Surrogate-model predictions for possibly hypothetical materials (not first-principles results):

ML-r²SCAN+U and HSE06 predicts that monoclinic FeTi4(PO4)6 (C2) has a static ε_r of 12.3.
ML-r²SCAN+rVV10 gives bismuth telluride monolayer contacted by iridium(110) a work per unit area to rigidly separate the interface of 3.15 J/m2.
ML-r2SCAN meta-GGA gives the (111) surface of RaBaCaRuO6 (F-43m) a surface energy γ of 1.02 J/m2.
ML-r²SCAN+rVV10 predicts that a-B0.61I0.39 (1.839 g/cm3) (remark: a learned potential made the glass) has a formation energy relative to the pure elements of 0.14 eV atom⁻¹.